| crystal | functional | specific interfacial energy [J m-2] |
|---|---|---|
| Mo8P5 on GaN(0001) | ML-r2SCAN meta-GGA | 1.8 |